* Cu<sub>2</sub>HgGeS<sub>4</sub> [Pmn2<sub>1</sub>, no. 31], Sb at the Ge position: ML-HSE06 (remark: further charges may be stable) E<sub>CBM</sub> - E(0/+) 0.27 eV
* SrCd<sub>4</sub>S<sub>5</sub> [I-4, no. 82], Y at the Cd position: ML-HSE06 (remark: further charges may be stable) E<sub>CBM</sub> - E(0/+) 0.04 eV
* AgGaSe2 [I-42d], Se on Ga's site: ML-r2SCAN with HSE06 band edges (remark: further charges may be stable) E<sub>CBM</sub> - E(0/+) 0.93 eV
* CaY<sub>2</sub>Se<sub>4</sub> [P2/m, no. 10], Y-on-Ca antisite defect: ML-HSE06 (remark: further charges may be stable) E<sub>CBM</sub> - E(0/+) 0.00 eV